Machine-learning estimates, not calculations

{"compound": "sphalerite ZnTe", "system": "substitutional N impurity at the Te site neighboring a substitutional F impurity at the Te site (N_Te–F_Te)", "method": "estimated HSE", "association energy for F_Te¹⁻ + N_Te¹⁻ → (F_Te–N_Te)²⁻ (positive means attraction) [eV]": 0.02}
{"compound": "m-HfO₂", "system": "Hf vacancy neighboring a substitutional As impurity at the O site (V_Hf–As_O)", "method": "surrogate HSE", "association energy for As_O³⁺ + V_Hf⁴⁻ → (As_O–V_Hf)¹⁻ (positive means attraction) [eV]": 5.79}
{"compound": "CaF2", "space_group": "Fm-3m", "system": "K on Ca's site next to interstitial Cr", "method": "estimated HSE", "association energy for Fermi energy at the conduction band edge (positive means attraction) [eV]": -0.27}
{"compound": "monoclinic ZrO2", "space_group": "P21/c", "system": "I on O's site next to interstitial K", "method": "ML-HSE", "association energy for I_O¹⁻ + Kᵢ¹⁻ → (I_O–Kᵢ)²⁻ (positive means attraction) [eV]": 0.36}
{"compound": "alpha-Al₂O₃", "space_group": "No. 167", "system": "Mn interstitial neighboring a substitutional S impurity at the O site (Mnᵢ–S_O)", "method": "ML-estimated HSE", "association energy for Fermi energy at mid-gap (positive means attraction) [eV]": 0.39}
{"compound": "wurtzite GaN", "space_group": "No. 186", "system": "substitutional Zn impurity at the Ga site neighboring a substitutional Hf impurity at the Ga site (Zn_Ga–Hf_Ga)", "method": "ML-estimated HSE", "association energy for neutral defects (positive means attraction) [eV]": 3.43}
{"compound": "wurtzite BeO", "system": "Li interstitial neighboring a substitutional B impurity at the Be site (Liᵢ–B_Be)", "method": "ML-predicted HSE", "association energy for B_Be¹⁺ + Liᵢ¹⁺ → (B_Be–Liᵢ)²⁺ (positive means attraction) [eV]": -0.75}
{"compound": "bixbyite Y₂O₃", "system": "substitutional Li impurity at the Y site neighboring a substitutional Fe impurity at the Y site (Li_Y–Fe_Y)", "method": "estimated HSE", "association energy for neutral defects (positive means attraction) [eV]": 0.93}
{"compound": "beta-Si₃N₄", "system": "substitutional Y impurity at the Si site neighboring a substitutional Ag impurity at the Si site (Y_Si–Ag_Si)", "method": "ML-HSE", "association energy for neutral defects (positive means attraction) [eV]": 0.77}
{"compound": "rutile SnO₂", "space_group": "No. 136", "system": "substitutional N impurity at the O site neighboring a substitutional N impurity at the O site (N_O–N_O)", "method": "surrogate HSE", "association energy for neutral defects (positive means attraction) [eV]": 0.32}
{"compound": "4H-SiC", "system": "H interstitial neighboring a substitutional vanadium impurity at the C site", "method": "surrogate HSE", "association energy for vanadium_C¹⁺ + Hᵢ¹⁺ → (vanadium_C–Hᵢ)²⁺ (positive means attraction) [eV]": 0.51}
{"compound": "CuAu-type In₀.₅Ga₀.₅As", "system": "substitutional Zr impurity at the In site neighboring a substitutional Sn impurity at the In site (Zr_In–Sn_In), chemically ordered alloy", "method": "ML-predicted HSE", "association energy for Sn_In¹⁺ + Zr_In¹⁺ → (Sn_In–Zr_In)²⁺ (positive means attraction) [eV]": -0.27}
{"compound": "Ga1 In1 O4 Zn1", "space_group": "No. 10", "system": "substitutional Si impurity at the Ga site neighboring a substitutional Re impurity at the In site (Si_Ga–Re_In), chemically ordered alloy", "method": "estimated HSE", "association energy for Re_In⁰ + Si_Ga¹⁺ → (Re_In–Si_Ga)¹⁺ (positive means attraction) [eV]": 0}
{"compound": "anatase (TiO₂)", "system": "C interstitial neighboring a substitutional F impurity at the O site (Cᵢ–F_O)", "method": "ML-HSE", "association energy for F_O¹⁺ + Cᵢ¹⁺ → (F_O–Cᵢ)²⁺ (positive means attraction) [eV]": 0.01}
{"compound": "MgO", "space_group": "Fm-3m", "system": "Ga on Mg's site next to interstitial Ni", "method": "ML-estimated HSE", "association energy for Ga_Mg¹⁺ + Niᵢ²⁺ → (Ga_Mg–Niᵢ)³⁺ (positive means attraction) [eV]": -0.76}
{"compound": "zinc-blende ZnS", "space_group": "F-43m", "system": "B on Zn's site next to Ti on Zn's site", "method": "ML-estimated HSE", "association energy for B_Zn⁰ + Ti_Zn⁰ → (B_Zn–Ti_Zn)⁰ (positive means attraction) [eV]": 0.59}
{"compound": "zinc-blende GaAs", "space_group": "F-43m", "system": "Cu on Ga's site next to Hf on Ga's site", "method": "ML-estimated HSE", "association energy for Cu_Ga¹⁻ + Hf_Ga¹⁺ → (Cu_Ga–Hf_Ga)⁰ (positive means attraction) [eV]": 0.38}
{"compound": "cubic InP", "space_group": "No. 216", "system": "Co interstitial neighboring a substitutional Na impurity at the In site (Coᵢ–Na_In)", "method": "surrogate HSE", "association energy for Na_In¹⁻ + Coᵢ²⁺ → (Na_In–Coᵢ)¹⁺ (positive means attraction) [eV]": 1.41}
{"compound": "α-Ge", "system": "In at a substitutional site neighboring Ca at a substitutional site (In_Ge–Ca_Ge)", "method": "ML-predicted HSE", "association energy for Ca_Ge⁰ + In_Ge¹⁻ + h⁺ → (Ca_Ge–In_Ge)⁰ (positive means attraction) [eV]": 0.84}
{"compound": "rutile GeO₂", "space_group": "No. 136", "system": "Ge vacancy neighboring the Ge vacancy (V_Ge–V_Ge)", "method": "estimated HSE", "association energy for neutral defects (positive means attraction) [eV]": 1.62}
{"compound": "monoclinic Ga₂O₃", "system": "Be interstitial neighboring a substitutional Ca impurity at the Ga site (Beᵢ–Ca_Ga)", "method": "ML-HSE", "association energy for Ca_Ga⁰ + Beᵢ²⁺ → (Ca_Ga–Beᵢ)²⁺ (positive means attraction) [eV]": 0.54}
{"compound": "rhombohedral LaAlO₃", "system": "C interstitial neighboring a substitutional Mo impurity at the La site (Cᵢ–Mo_La)", "method": "estimated HSE", "association energy for Fermi energy at mid-gap (positive means attraction) [eV]": 1.48}
{"compound": "diamond cubic Si", "system": "vanadium interstitial neighboring N at a substitutional site", "method": "surrogate HSE", "association energy for Fermi energy at the valence band edge (positive means attraction) [eV]": 0.99}
{"compound": "cubic Sc₂O₃", "space_group": "No. 206", "system": "substitutional Hf impurity at the Sc site neighboring a substitutional Ga impurity at the Sc site (Hf_Sc–Ga_Sc)", "method": "estimated HSE", "association energy for Ga_Sc²⁻ + Hf_Sc¹⁻ → (Ga_Sc–Hf_Sc)³⁻ (positive means attraction) [eV]": 0.02}
{"compound": "bixbyite In2O3", "space_group": "Ia-3", "system": "interstitial F next to interstitial Na", "method": "ML-predicted HSE", "association energy for Fᵢ⁰ + Naᵢ¹⁺ → (Fᵢ–Naᵢ)¹⁺ (positive means attraction) [eV]": 0.27}
{"compound": "N2 O1 Si2", "space_group": "No. 36", "system": "O-on-N antisite neighboring a substitutional As impurity at the O site (O_N–As_O)", "method": "ML-estimated HSE", "association energy for Fermi energy at mid-gap (positive means attraction) [eV]": 1.4}
{"compound": "diamond (C)", "system": "Ge at a substitutional site neighboring Ga at a substitutional site (Ge_C–Ga_C)", "method": "estimated HSE", "association energy for neutral defects (positive means attraction) [eV]": -0.82}
{"compound": "2H-MoS₂", "system": "substitutional F impurity at the S site neighboring a substitutional Ba impurity at the Mo site (F_S–Ba_Mo)", "method": "estimated HSE", "association energy for Fermi energy at the conduction band edge (positive means attraction) [eV]": 1.42}
{"compound": "low quartz (SiO₂)", "system": "H interstitial neighboring a Cr interstitial (Hᵢ–Crᵢ)", "method": "estimated HSE", "association energy for Crᵢ⁰ + Hᵢ¹⁻ → (Crᵢ–Hᵢ)¹⁻ (positive means attraction) [eV]": 0.76}
{"compound": "ordered Hf₀.₅Zr₀.₅O₂", "space_group": "No. 7", "system": "Zr vacancy neighboring a substitutional S impurity at the O site (V_Zr–S_O), chemically ordered alloy", "method": "surrogate HSE", "association energy for S_O²⁺ + V_Zr⁴⁻ → (S_O–V_Zr)²⁻ (positive means attraction) [eV]": 3.87}
{"compound": "tetragonal SnO", "system": "substitutional C impurity at the O site neighboring a substitutional Be impurity at the Sn site (C_O–Be_Sn)", "method": "estimated HSE", "association energy for neutral defects (positive means attraction) [eV]": 1.4}
{"compound": "O4 Si1 Zr1", "space_group": "No. 141", "system": "substitutional Re impurity at the Zr site neighboring a substitutional La impurity at the Zr site (Re_Zr–La_Zr)", "method": "ML-estimated HSE", "association energy for La_Zr¹⁻ + Re_Zr²⁻ → (La_Zr–Re_Zr)³⁻ (positive means attraction) [eV]": -0.36}